Surrogate-model predictions

* film of tetragonal CoPt(100) on D88 Ti₅Si₃(0001): ML-predicted r2SCAN+rVV10 ideal work of separation 4.86 J/m²
* film of tetragonal CsN₃(110) on hexagonal GaS(0001): ML-predicted r2SCAN+rVV10 ideal work of separation 0.02 J/m²